Machine-learning estimates for real and hypothetical materials (not first-principles results)

We ran ML-HSE on BaV₂SiGeO₁₀ (space group P3̄) and found that its high-frequency dielectric constant is 3.47. When Bi₃CoO₆ (space group Cmc2₁) (temperature: 300 K) is calculated with ML-r2SCAN+U, the isotopically pure lattice thermal conductivity is 1.14 W/(m·K). We ran ML-r²SCAN on a-SiO₂/(Rb,La)O_x/a-HfO₂ (Rb:La = 75:25 in the interlayer) (remark: a learned potential made the glass; this method failed a lab check; the HfO2 is largely crystalline) and found that its threshold-voltage change (ΔV_TH) is -1.813 V. When Siᵢ migration in β-magnesium silicide (path: the easiest) is calculated with ML-r2SCAN on a learned potential's paths, the migration energy barrier is 1.21 eV. When Ni and Li on each other's sites in LiNiF₄ (space group C2/m) (charge: 0) is calculated with ML-r2SCAN+U, the antisite pair formation energy (nearby sites) is 1.34 eV. We ran an ML model of a dielectric-dependent hybrid + SOC on β-Al0.5Ga1.5O3/β-Al0.75In0.25GaO3 on β-Al0.5In0.5GaO3(−201) (remark: this method failed a lab check) and found that its conduction band step from β-Al₀.₅Ga₁.₅O₃ to β-Al₀.₇₅In₀.₂₅GaO₃ is 0.23 eV. We ran ML-r²SCAN on Sc₄CSe₂S (space group P2/m) and found that its Drude plasma energy ħΩ_p is 3.21 eV. We ran ML-r2SCAN+rVV10 on YIn₂AsTe₄ (space group P6̄2m) and found that its bulk modulus B is 35.9 GPa. We ran ML-TASK on WSn₂S₄ (space group I4̄m2) and found that its predicted bandgap energy is 0.32 eV. When a Be interstitial (Beᵢ) in Mg₃BeS₄ (space group I4̄2m) is calculated with an ML model of the study of a defect (r2SCAN, against HSE06's band edges) (remark: further charges may be stable), the formation energy of the defect with the Fermi level at mid-gap, under growth conditions that favour it is 1.22 eV. When MgSnHO₃ (space group P1) is calculated with ML-r2SCAN+rVV10, the heat of formation is -1.95 eV per atom. We ran ML-r²SCAN on CaScZnIn₂ (space group Pmm2) and found that its heat of formation is -0.45 eV per atom. When NbRh on Si(001) is calculated with ML-r²SCAN, the specific interfacial energy is -0.34 J/m2. We ran ML-r2SCAN with HSE06's shift on amorphous Zr77Si23 oxynitride with 47% N (remark: a learned potential made the glass; this method failed a lab check) and found that its predicted optical gap E_opt from Tauc extrapolation is 3.29 eV. We ran ML-r2SCAN+rVV10 on SrHgGeS4 (space group Ama2) and found that its CBM effective mass is 0.48 m₀. When a cobalt/In₂AsP (001) Schottky contact is calculated with ML-r²SCAN, the specific interfacial energy is 1.39 J/m2. We ran ML-r2SCAN+rVV10 with HSE06 band edges on Au(111) on Ca-ended CaSnO3(010) (orthorhombic perovskite structure) and found that its Schottky barrier to the conduction band is 1.62 eV. When Y₃Rh₇Ge₄ (space group C2/m) is calculated with ML-r²SCAN, the bulk modulus B is 163 GPa. We ran ML-r²SCAN on BaCa₂YUIO₁₁ (space group P1̄) and found that its electronic dielectric permittivity ε_el (r2SCAN meta-GGA) is 3.83. When a dysprosium/β-Ga₂O₃ (100) Schottky contact is calculated with ML-r²SCAN, the specific interfacial energy is -6.87 J/m2. We ran ML-r2SCAN+U on the (010) ZnMg₄O₅ surface (space group Immm) (from the bulk band edges) and found that its E_vac − E_VBM is 5.02 eV. We ran ML-r2SCAN+rVV10 on the (111) stannous oxalate surface (space group C2/c) (from the bulk band edges) and found that its E_vac − E_VBM is 6.42 eV. We ran ML-r²SCAN on a neutral Ir vacancy (V(Ir)) in MgIr₂Si₂ (space group P4/nmm) (Ir-rich limit) and found that its formation energy E_f is 2.12 eV. When Hf6Ge2B (space group P-62m) is calculated with ML-r²SCAN, the bulk modulus B is 146 GPa. We ran ML-HSE on a H interstitial (Hᵢ) in NaBiTeS (space group F4̄3m) (remark: further charges may be stable) and found that its (+/0) level relative to the valence band maximum is 1.54 eV. When a dilute Ba solute in elemental silver (space group P6₃/mmc) is calculated with ML-r²SCAN, the heat of solution with respect to the pure elemental solute is 0.87 eV. When C20H28CoP4O12 (space group P-1) is calculated with ML-r2SCAN+rVV10, the predicted bandgap energy is 1.77 eV. We ran ML-r2SCAN with HSE06's shift on amorphous titanium germanium aluminum lanthanum oxide (Ge/(Ti+Ge+Al+La) = 0.26, Al/(Ti+Ge+Al+La) = 0.1, La/(Ti+Ge+Al+La) = 0.08) (remark: a learned potential made the glass; this method failed a lab check) and found that its predicted optical gap E_opt from Tauc extrapolation is 4.28 eV. We ran ML-r2SCAN, from the Fermi surface on Ag₃Zn (space group R3) and found that its directionally averaged Drude plasma energy is 6.21 eV. We ran ML-r2SCAN+rVV10 on copper(I) chloride (110)/iron diarsenide (010), lattice match 2 (remark: this method failed a lab check) and found that its W_sep is 0.65 J/m2. When Sr₂FeNi₉ (space group Immm) is calculated with ML-r²SCAN, the bulk modulus B is 115 GPa. We ran ML-r2SCAN+rVV10 on P21/c MoO2(10-1) on I-43d Bi4Si3O12(100) (remark: this method failed a lab check) and found that its W_sep is 1.00 J/m2.